Task: estimate the ML-r2SCAN+rVV10 result for a dilute Te impurity in C (R-3m).
Answer: heat of solution from its element 6.95 eV

Task: estimate the ML-r2SCAN+rVV10 with HSE06 band edges result for R-3m KPrS2(10-14) on P213 FeSi(100) (remark: 4f levels left out).
Answer: valence offset (film less substrate) -1.30 eV